Formula  Space group  Theory  Effective mass of holes [mₑ]
rhombohedral Cl6 Hg1 Np1 Tl2  R3  ML-r²SCAN+rVV10  4.4
monoclinic C12H4Cl8CrN2  C2/c  ML-r²SCAN+rVV10  14.7
C22H22O4  P-1  ML-r²SCAN+rVV10  7.4
Cr4S4I3Br  I4/mcm  ML-r²SCAN  1.55